{"formula": "orthorhombic YCuSrS3", "sg": "Cmcm, #63", "case": "(1 0 0)-oriented surface, from the bulk band edges", "xc": "ML-DFT-r2SCAN", "ionization potential [eV]": 4.45}